- Fm-3m Fe3Si(100) on R-3m Bi2Te3(0001): ML-r2SCAN+rVV10 (remark: this method failed a lab check) separation work 1.9 J m-2
- a-Ga₁₄Sb₁₇Se₆₉ (at.%): ML-DFT (r2SCAN) (remark: a learned potential made the glass) static relative permittivity 19
- Ca₂Be₂Ge₈Pt₃(112̄0) slab (space group #168): ML-DFT (r2SCAN) work function φ 4.2 eV
- Mn₃Zn₃CN₂ (space group #65), N diffusion via vacancies, path: the easiest: ML-r2SCAN on a learned potential's paths Em 1.7 eV
- Ti₃InN (space group #65): ML-DFT (r2SCAN) predicted energy band gap 0.0 eV
- Sr₂GdOsO₆(100) slab (space group #12): an ML model of the study of adsorption in HSE06 (starting from r2SCAN's structures) CO adsorption energy (HSE06) -1.1 eV
- a-Ge₄₀As₁₄S₄₆ (at.%): ML-hybrid DFT (HSE06) (remark: a learned potential made the glass) predicted band gap excluding tail states 2.1 eV
- amorphous Ge30Si22Se48: ML-hybrid DFT (HSE06) (remark: a learned potential made the glass) predicted band gap excluding tail states 2.0 eV